Na3Li2Cu3Pb4O12 (space group #12) by ML-r2SCAN+U => optical permittivity ε_opt 5.4
Tb2PdO4 (space group #63) by ML-HSE06 => optical permittivity ε_opt 4.9